Estimates, from a fitted model

Columns: ML-estimated average atomic volume [Å³]; ML-estimated formation enthalpy per atom [eV/atom]; ML-estimated heat conductivity [W m⁻¹ K⁻¹]
Ni7Ga 11.20 -0.16 55
KFeNiO3 14.00 -1.60 4.8
Mn2CoO4 10.64 -1.85 5.2
K6Na3V5Fe2O20 14.88 -2.29 1.9
Lu2.85Dy0.15Ni29Ge4B10 10.80 -0.43 12
Ag2PdF4 14.58 -1.32 1.1
ZrMn2P12 15.54 -0.44 6.2
ErAgTe2 28.9 -0.99 0.9
H8PdC2N2O3 9.32 -0.59 1.7
BiSiSbO6 12.60 -2.04 3.8
BaCrAgSe3 24.4 -1.12 0.61
Au9B9Cs4 21.1 0.00 12
GaBaK5Cl3S5 28.5 -1.70 0.71
Li0.19Ag0.81ZnSb 21.5 -0.15 16
NbTe2Pb 27.9 -0.50 5.8
Li2Si(OH)6 8.77 -1.77 1.7
ScNi2In 15.14 -0.48 37
La2SmNi2 25.2 -0.29 6.8
H7MoClO10 10.62 -0.95 1.3
Co2AsIO4 16.03 -1.24 2.9
gadolinium(II) oxide 14.79 -3.13 16
CdBe(OTiN)4 10.53 -2.10 3.6
Rb2As2Se6Pd 29.4 -0.58 0.9
CsK2OsBr5O 32.3 -1.41 0.50